ordered Ba0.5Sr0.5F2 [I41/amd, #141]; ML-DFT (r2SCAN); vibrational free energy (100 K): 33.6 meV/atom
Rb2AuSn [I-4c2]; ML-DFT (r2SCAN); vibrational free energy (100 K): -3.4 meV/atom
BeAlSnO4(OH) [P21/c, #14]; ML-DFT (r2SCAN); vibrational free energy (100 K): 114.9 meV/atom
C8H12MnN10O2 [Cc]; ML-DFT (r2SCAN); vibrational free energy (100 K): 194.0 meV/atom
ordered K0.5Na0.5HO [Cmc21, #36]; ML-DFT (r2SCAN); vibrational free energy (100 K): 129.6 meV/atom
Ca2CoTiO6 [P21/c, #14]; ML-r2SCAN+U; vibrational free energy (100 K): 65.6 meV/atom
Y3NiAlS7 [P63, #173]; ML-DFT (r2SCAN); vibrational free energy (100 K): 37.6 meV/atom
Y4N2O3 [C2/m, #12]; ML-DFT (r2SCAN); vibrational free energy (100 K): 57.0 meV/atom
ScCrTeO6 [P-31c]; ML-r2SCAN+U; vibrational free energy (100 K): 76.1 meV/atom
Ba4RuO6 [R-3c]; ML-DFT (r2SCAN); vibrational free energy (100 K): 40.9 meV/atom
Na2SnGe3O9 [P63/m, #176]; ML-DFT (r2SCAN); vibrational free energy (100 K): 67.7 meV/atom
Sr2CaO3 [C2/m]; ML-DFT (r2SCAN); vibrational free energy (100 K): 43.3 meV/atom
ordered KNaTe0.5Se0.5 [C2/c, #15]; ML-r2SCAN+rVV10; vibrational free energy (100 K): 14.4 meV/atom
In3AsSe3 [Cm, #8]; ML-r2SCAN+rVV10; vibrational free energy (100 K): 16.8 meV/atom
LaGaTeO6 [P-31c, #163]; ML-DFT (r2SCAN); vibrational free energy (100 K): 67.2 meV/atom
MnCo6Ge6 [P2/m, #10]; ML-DFT (r2SCAN); vibrational free energy (100 K): 32.4 meV/atom